A fitted model's guesses for possibly hypothetical materials (not simulated directly).

Within ML-r²SCAN+rVV10, Be5Te4S (R3m) (temperature: 300) is found to have an isotopically pure average lattice thermal conductivity at room temperature (r2SCAN, BTE) of 55 W/(m K).
Ca10Ga6AgAs13 (C2) was studied in ML-r2SCAN meta-GGA, where its isotopically pure average lattice thermal conductivity at room temperature (r2SCAN, BTE) equals 1.0 W/(m K).
Within ML-r²SCAN+rVV10, Sr2ZnBiAs (Cmc21) is found to have an isotopically pure average lattice thermal conductivity at room temperature (r2SCAN, BTE) of 1.4 W/(m K).
In6Ga3SbAs8 (P21) (at 300 K) was studied in ML-r2SCAN meta-GGA, where its κL (isotopically pure) equals 12 W/(m K).
Within ML-r²SCAN+U, Ru2SiO7 (P2_1) (300 K) is found to have a κL (isotopically pure) of 14 W/(m K).
Li2CaNiS3 (R3m) (300 K) was studied in ML-r2SCAN meta-GGA, where its κL (isotopically pure) equals 5 W/(m K).
Within ML-r2SCAN meta-GGA, Mg4Zn3Ni2F18 (Cmmm) (temperature: 300) is found to have an isotopically pure average lattice thermal conductivity at room temperature (r2SCAN, BTE) of 8 W/(m K).
Within ML-r2SCAN meta-GGA, Mg12Sn2Po3Se13 (P-3m1) (temperature: 300) is found to have an isotopically pure average lattice thermal conductivity at room temperature (r2SCAN, BTE) of 1.8 W/(m K).
Within ML-r²SCAN+rVV10, TlZnAsSe3 (Pmn2_1) (temperature: 300) is found to have an isotopically pure average lattice thermal conductivity at room temperature (r2SCAN, BTE) of 0.4 W/(m K).
NaZnAlF6 (P4/mnc) (300 K) was studied in ML-r2SCAN meta-GGA, where its κL (isotopically pure) equals 3.0 W/(m K).
BaScAgTe2S (Cmcm) (300 K) was studied in ML-r²SCAN+rVV10, where its κL (isotopically pure) equals 1.8 W/(m K).
Within ML-r²SCAN+rVV10, RbScSe2 (R-3m) (300 K) is found to have a κL (isotopically pure) of 4 W/(m K).
Within ML-r²SCAN+U, Cr4Ru2PtO17 (Pmmn) (300 K) is found to have a κL (isotopically pure) of 5 W/(m K).
Mg3Np4MnO16 (C2/m) (300 K) was studied in ML-r²SCAN+U, where its κL (isotopically pure) equals 5 W/(m K).
CaLiSF (P4/nmm) was studied in ML-r2SCAN meta-GGA, where its isotopically pure average lattice thermal conductivity at room temperature (r2SCAN, BTE) equals 6 W/(m K).
Within ML-r²SCAN+rVV10, TcBr4 (technetium(IV) bromide) (P-6) (300 K) is found to have a κL (isotopically pure) of 1.2 W/(m K).
Within ML-r²SCAN+rVV10, Sr5SnSe6 (C2/m) (300 K) is found to have a κL (isotopically pure) of 3 W/(m K).
Within ML-r²SCAN+rVV10, YPS4 (yttrium thiophosphate) (P-1) (300 K) is found to have a κL (isotopically pure) of 2.5 W/(m K).
Mg5Ta2Nb2N10 (P-1) was studied in ML-r2SCAN meta-GGA, where its isotopically pure average lattice thermal conductivity at room temperature (r2SCAN, BTE) equals 7 W/(m K).
ZnAl2Se4 (zinc aluminum selenide) (Cmcm) was studied in ML-r²SCAN+rVV10, where its isotopically pure average lattice thermal conductivity at room temperature (r2SCAN, BTE) equals 6 W/(m K).
Within ML-r²SCAN+rVV10, Rb3In2Sb3 (Cmcm) (temperature: 300) is found to have an isotopically pure average lattice thermal conductivity at room temperature (r2SCAN, BTE) of 0.7 W/(m K).
Within ML-r2SCAN meta-GGA, Rb3AlAs2 (Ibam) (300 K) is found to have a κL (isotopically pure) of 0.8 W/(m K).
Within ML-r²SCAN+rVV10, MgCaSc4S8 (R3m) (300 K) is found to have a κL (isotopically pure) of 5 W/(m K).
YI3 (yttrium triiodide) (P-31m) (300 K) was studied in ML-r²SCAN+rVV10, where its κL (isotopically pure) equals 0.9 W/(m K).
Within ML-r2SCAN meta-GGA, Ca2ZrO4 (P4_122) is found to have an isotopically pure average lattice thermal conductivity at room temperature (r2SCAN, BTE) of 9 W/(m K).
Within ML-r²SCAN+U, NiSn(BO3)2 (P2/c) (at 300 K) is found to have a κL (isotopically pure) of 16 W/(m K).
Sc2Ge2O7 (C2/m) was studied in ML-r2SCAN meta-GGA, where its isotopically pure average lattice thermal conductivity at room temperature (r2SCAN, BTE) equals 7 W/(m K).
KLuMg6S2O6 (P4/mmm) was studied in ML-r²SCAN+rVV10, where its isotopically pure average lattice thermal conductivity at room temperature (r2SCAN, BTE) equals 10 W/(m K).
Within ML-r2SCAN meta-GGA, YZrO4 (P-1) (300 K) is found to have a κL (isotopically pure) of 7 W/(m K).
Within ML-r²SCAN+rVV10, BSe (P63/mmc) (at 300 K) is found to have a κL (isotopically pure) of 130 W/(m K).
Sr3V2O5 (Immm) (300 K) was studied in ML-r²SCAN+U, where its κL (isotopically pure) equals 10 W/(m K).
CoOs2Ru (P213) (at 300 K) was studied in ML-r2SCAN meta-GGA, where its κL (isotopically pure) equals 14 W/(m K).